# Approximate values from a learned model for possibly hypothetical materials

compound  method  remark  electron barrier [eV]
Sc(0001)–monolayer Bi$_2$Se$_3$ interface  ML-r2SCAN+rVV10 with HSE06 band edges  this method failed a lab check  -0.56
monolayer ZrS2 on TiTe2  ML-r2SCAN+rVV10 with HSE06 band edges  this method failed a lab check  0.28
VSe$_2$–monolayer ZrSe$_2$ interface  ML-r2SCAN+rVV10 with HSE06 band edges  this method failed a lab check  0.36
IrTe$_2$–monolayer HfSe$_2$ interface  ML-r2SCAN+rVV10 with HSE06 band edges  this method failed a lab check  0.30
Fe(110)–monolayer phosphorene interface  ML-r2SCAN+rVV10 with HSE06 band edges  this method failed a lab check  0.60
Ir(100)–monolayer ZrS$_2$ interface  ML-r2SCAN+rVV10 with HSE06 band edges  this method failed a lab check  0.75
monolayer ZrSe2 on Ti(11-20)  ML-r2SCAN+rVV10 with HSE06 band edges  this method failed a lab check  0.53
RhTe$_2$–monolayer MoSe$_2$ interface  ML-r2SCAN+rVV10 with HSE06 band edges  this method failed a lab check  0.99
Ag(110)–monolayer PbI$_2$ interface  ML-r2SCAN+rVV10 with HSE06 band edges  this method failed a lab check  -0.26
RhTe$_2$–monolayer phosphorene interface  ML-r2SCAN+rVV10 with HSE06 band edges  this method failed a lab check  1.08
monolayer Sb2Te3 on Ti2CCl2  ML-r2SCAN+rVV10 with HSE06 band edges  this method failed a lab check  0.23